a-(TiO2)0.528(SiO2)0.435(Y2O3)0.036 by an ML model of a learned potential → density 3.30 g/cm³
a-Si11Sb29Te32Se28 (at.%) by an ML model of a learned potential → density 4.94 g/cm³
a-Ti0.53Si0.47O1.15N0.567 by an ML model of a learned potential → density 3.48 g/cm³
amorphous Al52Si29Ta19 oxide by an ML model of a learned potential → density 3.67 g/cm³
a-(SiO2)0.758(Ta2O5)0.217(Al2O3)0.025 by an ML model of a learned potential → density 3.85 g/cm³
amorphous Si51Y35Sc14 oxynitride with 19% N by an ML model of a learned potential → density 3.75 g/cm³
a-(Al2O3)0.46(SrO)0.365(SiO2)0.175 by an ML model of a learned potential → density 3.24 g/cm³
amorphous Si64Sc36 oxynitride with 11% N by an ML model of a learned potential → density 2.82 g/cm³
a-Si33As14Te13Se40 (at.%) by an ML model of a learned potential → density 3.49 g/cm³
a-Si12Sb14Se74 (at.%) by an ML model of a learned potential → density 4.19 g/cm³
a-(SiO2)0.837(Ta2O5)0.105(Y2O3)0.058 by an ML model of a learned potential → density 3.36 g/cm³
a-Al0.51Si0.3Y0.16Ti0.03O0.939N0.484 by an ML model of a learned potential → density 3.36 g/cm³
a-(Ga2O3)0.87(Al2O3)0.13 by an ML model of a learned potential → density 4.13 g/cm³
a-Si0.92Y0.08O0.98N0.653 by an ML model of a learned potential → density 2.85 g/cm³
a-As24Sb6Te70 (at.%) by an ML model of a learned potential → density 5.69 g/cm³
a-Si0.5Al0.5O1.065N0.457 by an ML model of a learned potential → density 2.77 g/cm³
amorphous Ge42Si21O26Te11 by an ML model of a learned potential → density 4.02 g/cm³
a-(SiO2)0.826(Al2O3)0.087(TiO2)0.087 by an ML model of a learned potential → density 2.27 g/cm³
a-Al0.65Si0.35O0.838N0.558 by an ML model of a learned potential → density 2.90 g/cm³
amorphous Si33Se43S24 by an ML model of a learned potential → density 2.54 g/cm³
amorphous Si66Mg22Sc12 oxynitride with 21% N by an ML model of a learned potential → density 2.73 g/cm³
amorphous Ge14Sb10Te76 by an ML model of a learned potential → density 5.64 g/cm³
a-(La2O3)0.35(Al2O3)0.276(SiO2)0.374 by an ML model of a learned potential → density 4.46 g/cm³
amorphous Sb10Si6Se84 by an ML model of a learned potential → density 4.23 g/cm³
amorphous Si13Se87 by an ML model of a learned potential → density 3.70 g/cm³
a-(Al2O3)0.573(La2O3)0.245(SiO2)0.182 by an ML model of a learned potential → density 3.97 g/cm³
amorphous Si76Sc24 oxynitride with 40% N by an ML model of a learned potential → density 2.90 g/cm³
amorphous Sb41Mg32Ta15La12 oxide by an ML model of a learned potential → density 5.14 g/cm³
amorphous Sb15Ge11Si7Se67 by an ML model of a learned potential → density 4.26 g/cm³
amorphous La42Al31Sb27 oxynitride with 14% N by an ML model of a learned potential → density 5.08 g/cm³
amorphous Si76Sc24 oxynitride with 27% N by an ML model of a learned potential → density 2.79 g/cm³
a-Si0.59Al0.36Sc0.05O0.993N0.535 by an ML model of a learned potential → density 2.79 g/cm³